formula & space group & system & functional & remark & result \\
\hline
KSr4GeO4 & Pban & neutral O vacancy, O-rich & ML-DFT (r2SCAN) & - & defect formation energy 6.3 eV \\
Mg0.93Sc0.07 amorphous alloy & - & - & ML-DFT (r2SCAN) & a learned potential made the glass & density 2.3 g/cm³ \\
AlP/In0.1875Ga0.8125As0.75P0.25 on GaAs(001) & - & - & ML-HSE06+SOC & this method failed a lab check & electron barrier from the first layer into the second 0.3 eV \\
Ta4CN3 & C2/m & - & ML-DFT (r2SCAN) & - & plasma frequency 6.8 eV \\
BAsO3 & P-3 & - & ML-r2SCAN+rVV10 & - & energy of formation -1.9 eV per atom \\
ZnPd4Ni3 & P4/mmm & - & ML-DFT (PBEsol) & - & energy of formation -0.1 eV per atom \\
Sn2Ag2Ca & I4/mmm & Ag_Sn + Sn_Ag antisite pair, charge: 0 & ML-DFT (r2SCAN) & - & energy to exchange two nearby atoms 0.6 eV \\
C17H9Cl2NO3Pb & P-1 & native O interstitial (O_i) & ML-r2SCAN with HSE06 band edges & further charges may be stable & transition level above valence band (0/-1) 2.0 eV \\
PdRb2Br3Cl & Amm2 & - & ML-hybrid DFT (HSE06) & - & estimated band gap 2.7 eV \\
CaMg3C4O12 & R32 & F substituting for O (FO), at the allowed chemical potentials that minimize its formation energy & ML-r2SCAN with HSE06 band edges & further charges may be stable & formation energy with Fermi level in mid gap 2.4 eV \\
a-Ge0.47Sr0.43Sc0.1O1.52 & - & - & ML-hybrid DFT (HSE06) & a learned potential made the glass & estimated gap with tail states 4.8 eV \\
Cd2In & P6/mmm & (10-11) facet & ML-DFT (r2SCAN) & - & surface energy 0.4 J/m² \\
AcYRb2S4 & P2/m & - & ML-DFT (r2SCAN) & - & electronic permittivity by r2SCAN 4.3 \\
Zr2BaO5 & P-1 & (100) facet & ML-DFT (r2SCAN) & - & surface energy 0.8 J/m² \\
ordered Ga0.5Al0.5As & P-4m2 & (112) facet, from the bulk band edges & ML-hybrid DFT (HSE06) & - & ionization potential 5.6 eV \\
Y3Al2Ga10Ag3Bi3 & P-4m2 & - & ML-DFT (r2SCAN) & - & plasma frequency 4.1 eV \\
CuPrP & P6_3/mmc & - & ML-DFT (r2SCAN) & 4f levels left out & estimated band gap 0.0 eV \\
B2RhAl & Fm-3m & (331) facet & ML-DFT (r2SCAN) & - & work function 4.6 eV \\
In0.375Al0.625Sb/AlSb, (110) orientation, at the in-plane lattice constant of In0.75Al0.25As & - & - & ML-HSE06+SOC & this method failed a lab check & hole barrier from the first layer into the second 0.3 eV \\
a-Te0.48Lu0.26Ta0.18Hf0.08O1.96 & - & - & ML-r2SCAN with HSE06's shift & a learned potential made the glass; this method failed a lab check & estimated Tauc gap 4.0 eV \\
AlAu3Pd12 & P4/mmm & - & ML-DFT (r2SCAN) & - & estimated band gap 0.0 eV \\
β-Al1.25Ga0.75O3/β-Al0.25In0.25Ga1.5O3 on β-Al1.25Ga0.75O3(010) & - & - & an ML model of a dielectric-dependent hybrid+SOC & this method failed a lab check & electron barrier from the first layer into the second -1.5 eV \\
amorphous SiO2/HfO2 stack with an oxide layer whose cations are 75% calcium and 25% molybdenum & - & - & ML-DFT (r2SCAN) & a learned potential made the glass; this method failed a lab check; the HfO2 is largely crystalline & threshold shift -0.67 V \\
FrPb(CO3)F & P-6m2 & - & ML-DFT (r2SCAN) & - & energy of formation -1.9 eV per atom \\